Neural-network predictions for known or invented materials (not first-principles results)

Y$_{6}$Hf$_{3}$Si$_{4}$Ni$_{16}$Pd$_{3}$ (No. 12) by ML-r²SCAN -> compression modulus 150 GPa
AuPSe2S2 (P1) by ML-r²SCAN -> r2SCAN high-frequency relative permittivity 7.42